Rb₂KGaO(O₂)₂ (P1̄, no. 2) | ML-DFT (r2SCAN) | formation energy from the elements -1.42 eV atom⁻¹
Mg₈Hg₇TcSe₈Cs₈ (R3m, no. 160) | ML-r²SCAN+rVV10 | formation energy from the elements -0.89 eV atom⁻¹